Estimates for ideal, clean interfaces

P42/mnm RuO2(100) on P21/m TaSe3(001)
functional: ML-r²SCAN+rVV10
work of separation (WoS): 0.4 J m⁻²

cubic LaH₂ (111) on top of orthorhombic LaOS (110)
functional: ML-r²SCAN+rVV10
remark: this method failed a lab check: work of separation
work of separation (WoS): 2.07 J m⁻²

tetragonal CuAu (101) on top of tetragonal TaAs (001)
functional: ML-r²SCAN+rVV10
work of separation (WoS): 3.73 J m⁻²

tetragonal Ti₅Se₄ (100) on top of hexagonal SrAg₅ (112̄1)
functional: ML-r²SCAN+rVV10
work of separation (WoS): 1.03 J m⁻²